{"compound": "Cu(111)/CaGa2As2(10-14)", "method": "ML-r2SCAN+rVV10 with HSE06 band edges", "remark": "this method failed a lab check", "Schottky barrier Φ_n [eV]": 0.76}
{"compound": "Ag(001) bonded to lithiophosphate-type Li3PO4(010)", "method": "ML-r2SCAN+rVV10", "remark": "this method failed a lab check", "work of interfacial separation per unit area [J/m2]": 0.50}